Hf2Cu on Si(001), with segregated C; ML-r2SCAN meta-GGA; interface energy -0.07 J/m²
NbN/In2AsP(001); ML-r2SCAN meta-GGA; interface energy 0.51 J/m²
TiB/GaN(000-1); ML-r2SCAN meta-GGA; interface energy -0.08 J/m²
AuCu3 on O-terminated diamond(110); ML-r2SCAN meta-GGA; interface energy 2.19 J/m²
Ti5Te4 on Ge(110); ML-r2SCAN meta-GGA; interface energy 0.45 J/m²
LaS on 3C-SiC(110); ML-r2SCAN meta-GGA; interface energy 2.33 J/m²
TiRe/Si(110); ML-r2SCAN meta-GGA; interface energy 0.26 J/m²
YGe/ZnTe(110); ML-r2SCAN meta-GGA; interface energy -0.26 J/m²
RhGe/InAlP2(001); ML-r2SCAN meta-GGA; interface energy 0.86 J/m²
IrSi/Ga2AsSb(110); ML-r2SCAN meta-GGA; interface energy 1.05 J/m²
HfIr3/AlGaN2(10-10); ML-r2SCAN meta-GGA; interface energy 1.80 J/m²
V2B3/GaP(110); ML-r2SCAN meta-GGA; interface energy 1.71 J/m²
ScPd2Ga on Ge(001); ML-r2SCAN meta-GGA; interface energy 0.53 J/m²
VIr3/diamond(111); ML-r2SCAN meta-GGA; interface energy 3.90 J/m²
PdGe/BeTe(110); ML-r2SCAN meta-GGA; interface energy 1.05 J/m²
V2B3/Si(100), with segregated Al; ML-r2SCAN meta-GGA; interface energy 1.68 J/m²
ScPd3/InAs(110); ML-r2SCAN meta-GGA; interface energy 0.44 J/m²
PdSi on diamond(001); ML-r2SCAN meta-GGA; interface energy 3.91 J/m²
WC on InAlP2(110); ML-r2SCAN meta-GGA; interface energy 2.42 J/m²
Mo2N/ZnO(000-1); ML-r2SCAN meta-GGA; interface energy 0.17 J/m²
ZrIr3 on ZnS(001); ML-r2SCAN meta-GGA; interface energy 0.61 J/m²
V3Rh/c-BN(001); ML-r2SCAN meta-GGA; interface energy 3.47 J/m²
Ti3Sb/CdSe(10-10); ML-r2SCAN meta-GGA; interface energy -0.26 J/m²
CrSi/Si(111); ML-r2SCAN meta-GGA; interface energy 1.40 J/m²